Estimated by a model fitted to DFT

4H-CSi, Au(C)-B(Si) pair
functional: ML-HSE
remark: shallow levels aren't counted
(2+/+) thermodynamic transition level above the valence band edge: 0.02 eV

wurtzite BeO, Mg(Be)-Cᵢ pair
functional: ML-predicted HSE
pair binding energy (Fermi level in the middle of the gap, > 0 is attractive): 0.81 eV

Si-I, Se(Si)-Fᵢ pair
functional: ML-HSE
pair binding energy (Fermi level at the valence band maximum, > 0 is attractive): 0.05 eV

α-quartz GeO₂, Sc(Ge)-Geᵢ pair
functional: ML-predicted HSE
pair binding energy (neutral defects, > 0 is attractive): 3.64 eV

theta-Al2O3 (C2/m), Li on Al's site next to interstitial Na
functional: ML-HSE
remark: shallow levels aren't counted
(0/-) thermodynamic transition level above the valence band edge: 1 eV

C (No. 227), Be(C)-Beᵢ pair
functional: ML-predicted HSE
pair binding energy (Be(C)⁻ + Beᵢ⁺ -> (Be(C)-Beᵢ)⁰, > 0 is attractive): 3.51 eV

zinc-blende BN (No. 216), diffusion of B-site La via B vacancies, triply negative
functional: surrogate HSE
migration barrier: 3.94 eV

Ge (Fd-3m), Ga migration by the interstitial mechanism, diamond-cubic, charge +3
functional: ML-estimated r²SCAN
migration barrier: 0.81 eV

hexagonal La2O3 (P-3m1), As on O's site next to C on O's site
functional: ML-predicted HSE
remark: shallow levels aren't counted
(-/3-) thermodynamic transition level above the valence band edge: 4.18 eV

HfO2 (Pca21), P migration by the vacancy mechanism, polar orthorhombic, on O's site, paired with a vacancy of O, charge +1
functional: ML-r²SCAN
migration barrier: 1.68 eV

alpha-OSn, P(O)-Fᵢ pair
functional: ML-HSE
pair binding energy (neutral defects, > 0 is attractive): 1.05 eV

zinc-blende TeZn (No. 216), migration of the Co interstitial, net charge 0
functional: surrogate r²SCAN
migration barrier: 0.29 eV